# Estimates from a network trained on simulations for known or invented materials (not first-principles results)

When amorphous B52Si42Al6 oxide is calculated with ML-r2SCAN+rVV10 (remark: a learned potential made the glass), the density is 2.05 g/cm³. We ran ML-r2SCAN+rVV10 on amorphous Zn63Si28Fe9 oxide (remark: a learned potential made the glass) and found that its density is 4.42 g/cm³. When a-B₁₃.₄P₁₂.₇Si₇.₄O₆₆.₆ is calculated with ML-r2SCAN+rVV10 (remark: a learned potential made the glass), the density is 2.27 g/cm³. We ran ML-r2SCAN+rVV10 on a-Li₃₅Nb₁₃.₆O₅₁.₅ (remark: a learned potential made the glass) and found that its density is 3.64 g/cm³. We ran ML-r2SCAN+rVV10 on a-InPTeSe (atomic ratio In:P:Te:Se = 12:29:27:32) (remark: a learned potential made the glass) and found that its density is 4.69 g/cm³. We ran ML-r2SCAN+rVV10 on a-SiAsSeS (atomic ratio Si:As:Se:S = 10:9:57:24) (remark: a learned potential made the glass) and found that its density is 3.47 g/cm³. We ran ML-r2SCAN+rVV10 on a-Nb₁₆.₇P₆.₆Sr₆.₃Zr₁.₉O₆₈.₅ (remark: a learned potential made the glass) and found that its density is 4.15 g/cm³. When amorphous Ag15Se85 is calculated with ML-r2SCAN+rVV10 (remark: a learned potential made the glass), the density is 5.12 g/cm³. We ran ML-r2SCAN+rVV10 on a-Ti₂₇.₃Te₆O₆₆.₇ (remark: a learned potential made the glass) and found that its density is 4.25 g/cm³. We ran ML-r2SCAN+rVV10 on amorphous Ta76Hf24 oxynitride with 56% N (remark: a learned potential made the glass) and found that its density is 9.43 g/cm³. When a-Bi₂₆.₈Pb₁₆.₅O₅₆.₇ is calculated with ML-r2SCAN+rVV10 (remark: a learned potential made the glass), the density is 8.23 g/cm³. When a-Hf₁₁.₂Ga₈.₇Sn₈.₃In₇.₉O₆₃.₉ is calculated with ML-r2SCAN+rVV10 (remark: a learned potential made the glass), the density is 7.29 g/cm³. We ran ML-r2SCAN+rVV10 on amorphous Te49Zr26Zn25 oxide (remark: a learned potential made the glass) and found that its density is 5.40 g/cm³. When amorphous Ta44Y25Al18Ba13 oxide is calculated with ML-r2SCAN+rVV10 (remark: a learned potential made the glass), the density is 6.41 g/cm³. We ran ML-r2SCAN+rVV10 on a-Y₂₁.₂Ga₁₂In₆.₈O₆₀ (remark: a learned potential made the glass) and found that its density is 5.46 g/cm³. When amorphous Fe84B8Co8 is calculated with ML-r²SCAN (remark: a learned potential made the glass), the density is 7.61 g/cm³. We ran ML-r2SCAN+rVV10 on a-Si₁₅.₈Al₁₂.₂Zr₄.₇B₃.₂O₆₄.₁ (remark: a learned potential made the glass) and found that its density is 2.85 g/cm³. When amorphous Zr56Si44 oxide is calculated with ML-r2SCAN+rVV10 (remark: a learned potential made the glass), the density is 4.01 g/cm³. We ran ML-r2SCAN+rVV10 on a-K₂₇.₉Si₁₉.₄O₅₂.₇ (remark: a learned potential made the glass) and found that its density is 2.54 g/cm³. When a-Hf₁₇.₇Ge₁₅.₇O₆₆.₇ is calculated with ML-r2SCAN+rVV10 (remark: a learned potential made the glass), the density is 6.86 g/cm³. We ran ML-r2SCAN+rVV10 on a-Al₁₄.₇Ge₁₁.₆Ta₆.₇Y₂.₁O₆₅ (remark: a learned potential made the glass) and found that its density is 4.79 g/cm³. We ran ML-r2SCAN+rVV10 on a-Si₂₁.₉Ge₈.₇Ca₄.₂O₆₅.₃ (remark: a learned potential made the glass) and found that its density is 2.79 g/cm³. We ran ML-r2SCAN+rVV10 on amorphous Al55Cu31Mg14 oxide (remark: a learned potential made the glass) and found that its density is 3.73 g/cm³. When a-GaS (atomic ratio Ga:S = 18:82) is calculated with ML-r2SCAN+rVV10 (remark: a learned potential made the glass), the density is 2.50 g/cm³. When a-SiTeSe (atomic ratio Si:Te:Se = 26:45:29) is calculated with ML-r2SCAN+rVV10 (remark: a learned potential made the glass), the density is 4.19 g/cm³. We ran ML-r2SCAN+rVV10 on a-Hf–Li–Si–O–N (25 at.% Hf, 12.1 at.% Li, 3.2 at.% Si, 53.7 at.% O and 6 at.% N) (remark: a learned potential made the glass) and found that its density is 7.64 g/cm³. We ran ML-r2SCAN+rVV10 on a-Si₂₂.₁Sr₉La₆.₄O₆₂.₆ (remark: a learned potential made the glass) and found that its density is 3.75 g/cm³. We ran ML-r2SCAN+rVV10 on a-In₁₅.₁Sn₁₃.₃Ti₅.₅Zn₂.₉O₆₃.₂ (remark: a learned potential made the glass) and found that its density is 6.33 g/cm³. When amorphous Sn49Zn31Sb20 oxide is calculated with ML-r2SCAN+rVV10 (remark: a learned potential made the glass), the density is 6.28 g/cm³. We ran ML-r2SCAN+rVV10 on amorphous Ta53Ba28Te19 oxide (remark: a learned potential made the glass) and found that its density is 6.62 g/cm³. We ran ML-r2SCAN+rVV10 on a-GeAsSbTe (atomic ratio Ge:As:Sb:Te = 19:31:17:33) (remark: a learned potential made the glass) and found that its density is 5.46 g/cm³. We ran ML-r2SCAN+rVV10 on glassy 54HfO$_2$–46ZrO$_2$ (mol%) (remark: a learned potential made the glass) and found that its density is 7.67 g/cm³.